Estimated by a model fitted to DFT

| Crystal | Method | Remark | Result |
|---|---|---|---|
| Fm-3m YB12(110) on Im-3m Cr(110) | ML-predicted r2SCAN+rVV10 | - | separation work 5.4 J/m2 |
| Ta2C(01-11)/NbSb2(20-1) junction | ML-predicted r2SCAN+rVV10 | - | separation work 2.42 J/m2 |
| Cs(110)/AlInN2(110) [wurtzite (10-10)] junction | ML-predicted r2SCAN+rVV10 | this method failed a lab check: work of separation | separation work 0.95 J/m2 |
| As2Te3(001)/Sm2O2Se(01-11) junction | ML-predicted r2SCAN+rVV10 | - | separation work 0.36 J/m2 |
| KCl(100)/ZnWO4(110) junction | ML-predicted r2SCAN+rVV10 | - | separation work 0.55 J/m2 |
| LaSb(100)/Hf3Si2(100) junction | ML-predicted r2SCAN+rVV10 | - | separation work 1.77 J/m2 |
| P-3m1 PtTe2(0001) on P6422 TaSi2(0001) | ML-predicted r2SCAN+rVV10 | - | separation work 1.23 J/m2 |
| InSe(0001) [P63/mmc]/CrSBr(001) junction | ML-predicted r2SCAN+rVV10 | - | separation work 0.2 J/m2 |
| Co2MnSn(110)/YSe(100) junction | ML-predicted r2SCAN+rVV10 | - | separation work 1.86 J/m2 |
| R-3m Ba3Nb2O8(0001) on Fm-3m K2Te(111) | ML-predicted r2SCAN+rVV10 | - | separation work 0.75 J/m2 |
| Rb2P3(001)/TmNiSb(110) junction | ML-predicted r2SCAN+rVV10 | - | separation work 0.5 J/m2 |
| Al(001) on NbB(111) | ML-predicted r2SCAN+rVV10 | this method has passed no lab check, and failed one on pairs that react | ideal work of separation (W_sep) 3.49 J/m2 |
| Co2B(211)/K2PtCl4(001) junction | ML-predicted r2SCAN+rVV10 | this method failed a lab check: work of separation | separation work 0.28 J/m2 |
| Mo2N(001)/MgPd(100) junction | ML-predicted r2SCAN+rVV10 | - | separation work 2.88 J/m2 |
| MnSb(10-11)/Na2S(111) junction | ML-predicted r2SCAN+rVV10 | this method failed a lab check: work of separation | separation work 0.57 J/m2 |
| Zr2InN(0001)/BiOBr(001) junction | ML-predicted r2SCAN+rVV10 | this method failed a lab check: work of separation | separation work 1.12 J/m2 |
| YNi2(111)/ThN(100) junction | ML-predicted r2SCAN+rVV10 | - | separation work 2.26 J/m2 |
| P6/mmm ThNi2(0001) on Fm-3m Rb2S(111) | ML-predicted r2SCAN+rVV10 | this method failed a lab check: work of separation | separation work 0.65 J/m2 |
| BeO(10-10)/RbPrSe2(10-14) junction | ML-predicted r2SCAN+rVV10 | - | separation work 0.78 J/m2 |
| Cr3Si(100)/CdF2(111) junction | ML-predicted r2SCAN+rVV10 | this method failed a lab check: work of separation | separation work 1.59 J/m2 |
| Pd2Si(10-10)/Ta(110) junction | ML-predicted r2SCAN+rVV10 | - | separation work 4.36 J/m2 |
| TiW(111) [bcc (111)]/HoS(100) junction | ML-predicted r2SCAN+rVV10 | - | separation work 2.35 J/m2 |
| Pm-3m LaPb3(110) on Fm-3m ZrC(100) | ML-predicted r2SCAN+rVV10 | - | separation work 1.58 J/m2 |
| La(001) on TiB(101) | ML-predicted r2SCAN+rVV10 | this method has passed no lab check, and failed one on pairs that react | ideal work of separation (W_sep) 2.85 J/m2 |
| CuBr(110)/La2Zr2O7(110) junction | ML-predicted r2SCAN+rVV10 | - | separation work 0.48 J/m2 |
| Ce(001) on LaGaO3(120) | ML-predicted r2SCAN+rVV10 | this method failed a lab check: a work of adhesion's change between two substrates | ideal work of separation (W_sep) 2.24 J/m2 |
| monoclinic BiVO4(11-1)/KAuO2(001) junction | ML-predicted r2SCAN+rVV10 | - | separation work 0.44 J/m2 |
| PrPt2(111)/HoTl(111) junction | ML-predicted r2SCAN+rVV10 | - | separation work 3.38 J/m2 |
| Rb2PtCl6(110)/Ga7Te10(01-12) junction | ML-predicted r2SCAN+rVV10 | - | separation work 0.37 J/m2 |
| LiAlGe(110)/NdOCl(001) junction | ML-predicted r2SCAN+rVV10 | - | separation work 0.46 J/m2 |
| Nb3Sn(111)/hexagonal BN(0001) junction | ML-predicted r2SCAN+rVV10 | this method failed a lab check: work of separation | separation work 0.57 J/m2 |
| Im-3m Nb(110) on P63/mmc La(0001) | ML-predicted r2SCAN+rVV10 | - | separation work 2.71 J/m2 |